{"compound": "InCd2S4", "space_group": "R-3m, No. 166", "method": "ML-DFT-r2SCAN", "incompressibility [GPa]": 42.5}
{"compound": "BeTe", "space_group": "P63mc", "system": "interstitial Pd", "method": "ML-DFT-HSE06", "remark": "further charges may be stable", "(0/+) CTL above the VBM [eV]": 0.29}